- amorphous Ge56Sn15S29: ML-r²SCAN (remark: a learned potential made the glass) static dielectric constant 28.0
- SiTeO5 (C2/c): ML-r²SCAN κL (avg., isotopically pure, 300 K, r2SCAN-BTE) 10.8 W/(m·K)
- HfTaCN(11-20) slab (No. 160): ML-r²SCAN surface energy γ 2.46 J/m2
- Cs3SrBI8 (No. 143): ML-DD-RSH-CAM estimated electronic band gap 5.03 eV
- cubic PbTiO3 (100)/monoclinic HfS3 (001) interface, lattice match 2: ML-r2SCAN+rVV10 with HSE06 band edges VBO (film − the substrate) 0.90 eV
- Na0.5K0.5TaO3/SrTiO3 heterojunction, coherently strained to (001)-oriented Ba0.5Ca0.5SnO3: an ML model of a dielectric-dependent hybrid+SOC (remark: this method failed a lab check) CBO (second layer − the first layer) -0.10 eV
- FeTiN2 (P4/nmm): ML-r²SCAN (remark: without LO-TO splitting) highest-frequency Γ mode without LO–TO splitting 693 cm-1
- LiBaLaS3 (No. 12): ML-r²SCAN shear modulus μ 27.5 GPa
- SrNiCuGa(11-20) slab (No. 160): ML-r²SCAN vacuum work function 3.45 eV
- CaBiIn (No. 65): ML-r2SCAN+rVV10 bulk elastic modulus 39.9 GPa
- TlTaTeO6 (Imma), neutral O vacancy, O-rich: ML-HSE06 defect formation energy 2.26 eV
- Sr4V4Si19 (No. 218): ML-r²SCAN formation energy per atom -0.26 eV per atom